Learned estimates of DFT results for materials that may not exist (not simulated directly).

[ML-r²SCAN+rVV10] CuInS4Sc2 (#51): E_coh per atom = 4.97 eV/atom
[ML-r²SCAN shifted to the HSE06 gap] Al2Ba3HfO8 (#164): estimated absorption threshold measured from the band-gap energy = 0.162 eV
[ML-r2SCAN] Er5Nb7 (#12): resistivity × MFP along the best axis = 13.1 ×10⁻¹⁶ Ω m²
[ML-r2SCAN] KErP2O7 (P21/c): volume per atom = 15.1 A^3/atom
[ML-r2SCAN] CrGeO8Y2 (#82): maximum e_31,f = 3.23 C/m2
[ML-r²SCAN+rVV10] CuF4Zn (#166), T/K = 300: Wigner coherence term as a percentage of total κ_L = 10.2
[ML-r2SCAN] Ca3InNi4Rh2 (#12): imaginary dielectric function ε_2 (interband only) at 0.75 eV = 50.3
[ML-r2SCAN] Ca2F7Pb (#8): estimated band gap volume deformation potential = -0.23 eV